Surrogate-model predictions

crystal & functional & separation work [J m-2] \\
\hline
L-Mg2NF (001) on rhombohedral TlBiS2 (0001) & ML-predicted r²SCAN+rVV10 & 0.28 \\